Machine-learning estimates, not calculations

Compound, Space group, Case, Theory, Remark, Result
4H-silicon carbide, -, Mg(Si)-F(i) pair, ML-HSE, -, "complex binding energy (Mg(Si) (q = 0) + F(i) (q = +1) -> (Mg(Si)-F(i)) (q = +1), positive = bound) 1.86 eV"
HZO, "Pc, No. 7", "Mg(Hf)-P(Zr) pair, ordered alloy", estimated HSE, -, "complex binding energy (Mg(Hf) (q = 0) + P(Zr) (q = +1) -> (Mg(Hf)-P(Zr)) (q = +1), positive = bound) 1.09 eV"
alpha-aluminum oxide, -, Sc(Al)-O(i) pair, ML-predicted HSE, -, "complex binding energy (neutral defects, positive = bound) 0.6 eV"
h-boron nitride, -, N(B)-Zr(B) pair, ML-predicted HSE, -, "complex binding energy (neutral defects, positive = bound) 1.82 eV"
silicon, -, Sb(Si)-Zn(Si) pair, surrogate HSE, -, "complex binding energy (EF = Ev + Eg/2, positive = bound) 1.14 eV"
zirconium dioxide, "P42/nmc, No. 137", "interstitial tantalum diffusion, tetragonal, net charge +5", surrogate r²SCAN, -, migration barrier 2.97 eV
α-quartz germania, "P3121, No. 152", Sc(Ge)-Ti(Ge) pair, estimated HSE, shallow levels aren't counted, E(0/−) - E_VBM 1.88 eV
hafnium silicate, "I41/amd, No. 141", "interstitial arsenic diffusion, zircon-type, singly positive", ML-predicted HSE, -, migration barrier 0.66 eV
zinc-blende SiGe, F-43m, "O on Ge's site next to interstitial H, an ordered alloy", surrogate HSE, shallow levels aren't counted, E(0/−) - E_VBM 0.79 eV
monoclinic hafnia, -, C(O)-P(Hf) pair, estimated HSE, -, "complex binding energy (C(O) (q = -2) + P(Hf) (q = -1) -> (C(O)-P(Hf)) (q = -3), positive = bound) 0.75 eV"
gallium nitride, -, O(N)-Se(N) pair, ML-estimated HSE, -, "complex binding energy (neutral defects, positive = bound) -0.29 eV"
wurtzite AlN, P63mc, C on N's site next to Zn on Al's site, estimated HSE, -, "complex binding energy (neutral defects, positive = bound) 1.06 eV"
2H-WSe2, P63/mmc, F on Se's site next to O on Se's site, estimated HSE, shallow levels aren't counted, E(+/0) - E_VBM 0.82 eV
germanium, -, Li(i)-O(i) pair, surrogate HSE, -, "complex binding energy (Li(i) (q = +1) + O(i) (q = 0) -> (Li(i)-O(i)) (q = +1), positive = bound) 0.38 eV"
zinc oxide, -, Mg(Zn)-Mg(Zn) pair, ML-predicted HSE, -, "complex binding energy (EF = Ev + Eg/2, positive = bound) -0.01 eV"
zinc-blende GaP, F-43m, Mg on Ga's site next to Se on P's site, ML-estimated HSE, -, "complex binding energy (Mg(Ga) (q = -1) + Se(P) (q = +1) -> (Mg(Ga)-Se(P)) (q = 0), positive = bound) 0.67 eV"
rutile TiO2, P42/mnm, Al on Ti's site next to Zn on Ti's site, ML-HSE, -, "complex binding energy (Fermi level at the host's own trapped hole's level, positive = bound) 0.64 eV"
zircon (ZrSiO4), -, Al(Si)-Hf(Zr) pair, surrogate HSE, -, "complex binding energy (Al(Si) (q = +1) + Hf(Zr) (q = 0) -> (Al(Si)-Hf(Zr)) (q = +1), positive = bound) 0.09 eV"
monoclinic gallium(III) oxide, -, Al(Ga)-F(i) pair, ML-predicted HSE, -, "complex binding energy (Al(Ga) (q = 0) + F(i) (q = -1) -> (Al(Ga)-F(i)) (q = -1), positive = bound) 0.14 eV"
La2O3, P-3m1, "I migration by the interstitial mechanism, hexagonal, charge -1", ML-r²SCAN, -, migration barrier 0.91 eV
β-silicon nitride, -, Ag(Si)-Sn(Si) pair, ML-HSE, -, "complex binding energy (Ag(Si) (q = -2) + Sn(Si) (q = 0) -> (Ag(Si)-Sn(Si)) (q = -2), positive = bound) 0.1 eV"
rutile SnO2, P42/mnm, In on Sn's site next to In on Sn's site, ML-HSE, shallow levels aren't counted, E_CBM - E(−/2−) 1.58 eV
fluorite calcium fluoride, -, Ti(Ca)-Zr(Ca) pair, ML-estimated HSE, shallow levels aren't counted, E(+/0) - E_VBM 7.74 eV
indium phosphide, -, Al(In)-Cu(In) pair, ML-estimated HSE, -, "complex binding energy (neutral defects, positive = bound) 0.05 eV"
platinum, -, diffusion of the Sn(Pt)-V(Pt) complex, surrogate r²SCAN, -, migration barrier 1.36 eV
lithium tantalate, "R3c, No. 161", "interstitial manganese diffusion, rhombohedral, doubly positive", ML-HSE, -, migration barrier 1.64 eV
magnesium oxide, -, Al(Mg)-Be(Mg) pair, ML-HSE, -, "complex binding energy (n-type limit, EF = Ec, positive = bound) 0.74 eV"
copper(I) oxide, "Pn-3m, No. 224", Si(Cu)-V(O) pair, ML-predicted HSE, shallow levels aren't counted, E(0/−) - E_VBM 1.81 eV
alpha-quartz silica, -, H(i)-Na(i) pair, ML-estimated HSE, -, "complex binding energy (neutral defects, positive = bound) 4.47 eV"
InGaZnO4, P2/m, "As on O's site next to Si on In's site, an ordered alloy", estimated HSE, shallow levels aren't counted, E(4+/2+) - E_VBM 1.03 eV
zinc-blende ZnS, F-43m, Se on S's site next to a vacancy of Zn, ML-HSE, -, "complex binding energy (neutral defects, positive = bound) 0.69 eV"
zinc-blende GaAs, F-43m, Al on Ga's site next to W on Ga's site, ML-HSE, shallow levels aren't counted, E(0/−) - E_VBM 1.31 eV